Estimates, from a fitted model

# ML-estimated high-frequency dielectric constant
C₀.₀₂In₀.₉₈N 6.9
Rh1.92Co0.08O3 10.0
NbK₇P₄ 5.2
Al0.64In0.1235Cd0.0065Ga0.23N (P63mc) 4.56
CrSrScS₄ 7.1
BeSe₀.₂S₀.₈ 5.1
Sr2GeTe4 7.3
Tb2ZnO4 3.76
HgDy₂Se₄ 7.2
Y₃In₅O₂.₄S₉.₆ 6.3
Zn₂Ge 17.8
Ho₂Ge₃O₉ 3.36
LiTi₀.₀₈NbGe₀.₉₂O₅ 3.95
Ce0.23Sm0.77Fe4P12 21.5
Dy2Se3 8.0
IrNiF₆ 2.89
Sr₂AgBr₂O₂ 4.28
ScDyS₃ 7.0
Br7I3Mn3Tb6 5.8
Ba₂GeO₂ 7.1
Sn3P6PbSe20 8.5
Se₀.₅₁Te₀.₄₉ 16.0
Sn₃K₇Br₁₉ 3.10
MnSc₀.₁₁Sb₁.₈₉Te₄ 28.2
Pb₁.₈₃Mg₀.₂₈Nb₁.₇₂O₆.₃₉ 5.7
InGdP₂ 10.9
CdMgGe₂As₄ 11.2
Gd₀.₉₄Y₀.₀₆Cl₃ 3.54
Hf0.25Si0.75N 5.6
Cr₂Cu₀.₆₆Fe₀.₃₄S₄ 11.4
Dy2Te2O7 4.24
PbRb₂F₄ 2.48